ML-DFT (r2SCAN) predicts that a neutral S vacancy in Ni6Fe3S8 (space group R-3m) (S-rich) has a formation energy without structural relaxation of 2.87 eV.
ML-DFT (r2SCAN) gives the neutral point defect Vac(C) in rhombohedral zirconium vanadium carbide Zr3V2C5 (space group R-3m) (C-rich) a formation energy without structural relaxation of 0.91 eV.
ML-r²SCAN+rVV10 gives the neutral point defect V(Ge) in tetragonal GaGe2As (space group I-42d) (Ge-rich) a formation energy without structural relaxation of 2.99 eV.
ML-DFT (r2SCAN) gives the neutral point defect V(Se) in cubic holmium(III) selenide (space group Ia-3) (Se-rich) a formation energy without structural relaxation of 4.80 eV.